Estimated by a model fitted to DFT

crystal	theory	remark	interfacial work of separation [J/m²]
molybdenum(110) on FeB-type titanium monoboride (210)	estimated r2SCAN+rVV10	this method has passed no lab check, and failed one on pairs that react	4.79
P63/mcm Nb5N6(10-12) on Pmmn Cu3Al(100)	estimated r2SCAN+rVV10	-	2.05